Estimated by a model fitted to DFT

According to estimated HSE06, a vacancy of In next to interstitial Ni in zinc-blende InP (F-43m) has an E_bind for EF at the CBM (> 0 is attractive) of 1.15 eV.
According to ML-estimated r²SCAN, migration of the Fe interstitial in AlN (P6₃mc, hexagonal) (wurtzite, charge state +1) has a migration barrier of 1.22 eV.
According to estimated HSE06, a defect pair of a Cu-on-Y substitution and a F-on-O substitution (Cu_Y–F_O) in C-type O₃Y₂ has an E_bind for Cu_Y (q = -1) + F_O (q = +1) -> (Cu_Y-F_O) (q = 0) (> 0 is attractive) of 0.92 eV.
At the ML-estimated HSE06 level, a defect pair of a Ge-on-Hf substitution and a Si-on-Zr substitution (Ge_Hf–Si_Zr) in HfO₄Zr (Pc, monoclinic) (compositionally ordered alloy) (remark: shallow levels aren't counted) shows a (2+/+) charge transition level above the VBM of 0.5 eV.
According to ML-predicted HSE06, a defect pair of an O-on-As substitution and a Cr interstitial defect (O_As–Crᵢ) in cubic AlAs (remark: shallow levels aren't counted) has a (2+/+) charge transition level below the CBM of 1.66 eV.
According to surrogate HSE06, a defect pair of a Be-on-Zr substitution and a Cr interstitial defect (Be_Zr–Crᵢ) in monoclinic O₂Zr has an E_bind for Be_Zr (q = 0) + Crᵢ (q = +3) -> (Be_Zr-Crᵢ) (q = +3) (> 0 is attractive) of 1.63 eV.
At the ML-HSE06 level, a defect pair of a Fe-on-Si substitution and a Ga-on-Si substitution (Fe_Si–Ga_Si) in α-quartz O₂Si (P3₂21, trigonal) (remark: shallow levels aren't counted) shows a (−/2−) charge transition level above the VBM of 3.65 eV.
At the ML-estimated r²SCAN level, V_Ta-mediated Au_Ta diffusion in CTa (Fm-3m, cubic) (rock-salt) shows a migration barrier of 4.55 eV.
At the ML-estimated HSE06 level, a defect pair of an Y-on-Mg substitution and a Cl interstitial defect (Y_Mg–Clᵢ) in rock-salt MgO (remark: shallow levels aren't counted) shows a (2+/+) charge transition level above the VBM of 2.63 eV.
At the surrogate HSE06 level, a defect pair of a Cu-on-Al substitution and a Ge-on-Al substitution (Cu_Al–Ge_Al) in alpha-Al₂O₃ (R-3c, rhombohedral) (remark: shallow levels aren't counted) shows an acceptor ionization energy (0/−) of 3.44 eV.
According to surrogate HSE06, a defect pair of a Mg-on-Ga substitution and a Si-on-O substitution (Mg_Ga–Si_O) in β-Ga₂O₃ (C2/m, monoclinic) has an E_bind for Mg_Ga (q = -1) + Si_O (q = +1) -> (Mg_Ga-Si_O) (q = 0) (> 0 is attractive) of 0.56 eV.
According to ML-predicted r²SCAN, migration of the C interstitial in GeO₂ (P3₁21, trigonal) (α-quartz, charge state 0) has a migration barrier of 2.38 eV.
According to ML-estimated HSE06, the complex formed by a substitutional zinc impurity at the boron site and an interstitial cobalt atom in cubic BAs has an E_bind for neutral pair from neutral constituents (> 0 is attractive) of 2.31 eV.
According to ML-HSE06, a defect pair of a Ce vacancy and a Cl interstitial defect (V_Ce–Clᵢ) in fluorite CeO₂ has an E_bind for neutral pair from neutral constituents (> 0 is attractive) of 3.63 eV.
At the estimated r²SCAN level, migration of the Hf interstitial in SZn (F-43m, cubic) (zinc-blende, charge state +4) shows a migration barrier of 1.86 eV.
At the surrogate HSE06 level, a defect pair of a C-on-O substitution and an Y-on-Ti substitution (C_O–Y_Ti) in anatase O₂Ti (I4₁/amd, tetragonal) shows an E_bind for C_O (q = -1) + Y_Ti (q = -1) -> (C_O-Y_Ti) (q = -2) (> 0 is attractive) of -0.34 eV.
According to ML-estimated HSE06, a defect pair of a S-on-C substitution and a Ni interstitial defect (S_C–Niᵢ) in 4H-CSi has an E_bind for S_C (q = 0) + Niᵢ (q = 0) -> (S_C-Niᵢ) (q = 0) (> 0 is attractive) of 1.01 eV.
According to ML-HSE06, a defect pair of a Sc-on-Mo substitution and a Sn-on-Mo substitution (Sc_Mo–Sn_Mo) in 2H-MoS₂ (P6₃/mmc, hexagonal) has an E_bind for Sc_Mo (q = -2) + Sn_Mo (q = -1) -> (Sc_Mo-Sn_Mo) (q = -3) (> 0 is attractive) of -0.55 eV.
At the ML-HSE06 level, a defect pair of S at a substitutional site and a vanadium interstitial defect in diamond (C) shows an E_bind for S_C (q = 0) + vanadiumᵢ (q = 0) -> (S_C-vanadiumᵢ) (q = 0) (> 0 is attractive) of 3.15 eV.
At the ML-predicted HSE06 level, a defect pair of a Sc-on-Hf substitution and a W-on-Hf substitution (Sc_Hf–W_Hf) in polar orthorhombic HfO₂ (Pca2₁, orthorhombic) (remark: shallow levels aren't counted) shows a (2+/+) charge transition level above the VBM of 0.42 eV.
At the ML-HSE06 level, a defect pair of a C-on-O substitution and a Cu-on-Hf substitution (C_O–Cu_Hf) in hafnon (HfO₄Si) (remark: shallow levels aren't counted) shows a (2−/3−) charge transition level above the VBM of 4.59 eV.
At the ML-HSE06 level, a defect pair of an O vacancy and a Cr interstitial defect (V_O–Crᵢ) in B4 OZn shows an E_bind for V_O (q = 0) + Crᵢ (q = 0) -> (V_O-Crᵢ) (q = 0) (> 0 is attractive) of 0.78 eV.
According to estimated HSE06, a defect pair of an I-on-N substitution and a Mn-on-Ga substitution (I_N–Mn_Ga) in alpha-GaN has an E_bind for neutral pair from neutral constituents (> 0 is attractive) of 2.69 eV.
According to ML-HSE06, a defect pair of C at a substitutional site and a K interstitial defect (C_Ge–Kᵢ) in diamond-cubic Ge has an E_bind for neutral pair from neutral constituents (> 0 is attractive) of -0.05 eV.